# Properties predicted by machine learning for known or invented materials

an ML model of a calculation of effective masses (r2SCAN on HSE06's structure, without spin-orbit coupling) run on AgNiPS2 [P2_1/c, #14] finished: avg. mh* = 1.12 mₑ
ML-HSE run on FeHO6S2 [Cc, #9] finished: ion-clamped dielectric constant = 3.01
ML-r2SCAN with HSE06 band edges run on ordered Sc0.5Al0.5N [Pmc2_1, #26], O-on-N substitution (O_N) (remark: further charges may be stable) finished: ε(+/0) − Ev = 3.55 eV
ML-r2SCAN+rVV10 run on non-crystalline (SiO2)0.895(P2O5)0.061(Al2O3)0.044 (remark: a learned potential made the glass) finished: Young modulus = 66 GPa
ML-HSE06 with spin-orbit coupling where it matters, averaged at 300 K, over all directions run on C7H6O2S5 [P2_1, #4] finished: HSE06 mean hole effective mass mh* = 5.5 mₑ
an ML model of a dielectric-dependent hybrid + spin-orbit coupling run on SrGeO3/AgTaO3, coherently strained to (001)-oriented LaAl0.5Ga0.5O3 (remark: this method failed a lab check) finished: barrier height for electrons going from SrGeO3 to AgTaO3 = 1.33 eV
ML-DD-RSH-CAM with spin-orbit coupling run on ordered Hg0.5Zn0.5S [P-4m2, #115] finished: predicted band gap Eg = 1.93 eV
ML-r²SCAN run on BiPt2Sb [P-6m2, #187], (10-10) surface finished: r2SCAN-calculated oxygen adsorption energy ΔE_O = 1.71 eV
ML-r2SCAN+D3 run on non-crystalline Ga9Ge29Si15S47 (remark: a learned potential made the glass) finished: predicted Eg excluding tail states = 1.69 eV
ML-r2SCAN+rVV10 run on CuO5Ti2 [C2/c, #15] finished: formation energy = -2.66 eV atom⁻¹
ML-r²SCAN run on Nb4Fe3B3P2 [F-43m] finished: predicted band gap Eg = 0.00 eV
an ML model of a dielectric-dependent hybrid + spin-orbit coupling run on AgTaO3/KxAg1−xNbO3 (x = 0.5), coherently strained to (001)-oriented KNbO3 (remark: this method failed a lab check) finished: barrier height for electrons going from AgTaO3 to K0.5Ag0.5NbO3 = -0.71 eV
ML-G0W0 with spin-orbit coupling run on CaGeTe2 [R-3m] finished: predicted band gap Eg = 1.73 eV
ML-r2SCAN with HSE06 band edges run on BaY2Si2O7F2 [P-1], Si vacancy, in the growth that favours it most (remark: further charges may be stable) finished: formation energy for EF in the middle of the band gap = 3.57 eV
ML-r²SCAN run on C2CoO6Sr [R-3, #148] (remark: without LO-TO splitting) finished: ω_max(Γ) = 1422 cm^-1
ML-r2SCAN with HSE06 band edges run on ZrRh3/Si (001), with Y segregation (remark: this method failed a lab check) finished: n-type Schottky barrier height = 0.49 eV
ML-r2SCAN+rVV10 with HSE06 band edges run on 1L arsenene in contact with IrO2 (110) (remark: this method failed a lab check) finished: n-type Schottky barrier height = 0.66 eV
ML-r2SCAN with HSE06 band edges run on N4Si3 [P6_3/m, #176], C-on-N substitution (C_N), optimal growth conditions for forming the defect (remark: further charges may be stable) finished: formation energy for EF in the middle of the band gap = 1.43 eV
ML-r2SCAN+U, with HSE06's ε∞ run on KO5PV [Pna2_1, #33] finished: static k value = 8.1
ML-r²SCAN run on RaRh2Ru [Cmcm, #63] finished: predicted band gap Eg = 0.00 eV
ML-r²SCAN run on Sc3SrTe6 [C2/m, #12], (131) surface finished: E_vac − EF = 5.35 eV
ML-r²SCAN run on CaO5Se2 [P2_1/c, #14] finished: average electron effective mass = 2.67 mₑ
ML-r2SCAN+rVV10 with HSE06 band edges run on P-62m SrP(10-10) on F-43m CdTe(110) finished: barrier height for holes going from SrP to CdTe = 0.65 eV
ML-r2SCAN+rVV10 run on Bi2In4S9 [P21/m], (100) surface, from the bulk band edges finished: ionisation energy = 6.61 eV